Estimates, from a fitted model

yeah SrBi2O4 has an ML-estimated fundamental band gap of 3.06 eV
yeah Si4GeO6 has an ML-estimated fundamental band gap of 3.87 eV
yeah Ni2Ta3 has an ML-estimated linear thermal expansion coefficient of 5.8 10⁻⁶/K
yeah Cl3Gd3O8SSi has an ML-estimated fundamental band gap of 5.23 eV